Learned estimates of DFT results for real and hypothetical materials (not simulated directly).

Calculations on the La0.5Bi0.5Sc0.25Lu0.75O3/Sr0.5Ca0.5Hf0.25Sn0.75O3 heterojunction grown on PbHfO3(001) with an ML model of a dielectric-dependent hybrid+SOC (remark: this method failed a lab check) yield a hole barrier from the first layer into the second of 1.49 eV. With ML-HSE06 hybrid DFT, we obtain for Cs3KTl2H6 (P-3m1) a predicted band gap of 2.19 eV. Calculations on Sc2Pd2In (#136) with ML-r2SCAN meta-GGA yield a plasma frequency of 3.33 eV. Calculations on glassy Ta0.73Al0.16Mg0.08P0.03O2.22 with ML-r2SCAN meta-GGA (remark: a learned potential made the glass) yield a static dielectric constant of 15.1.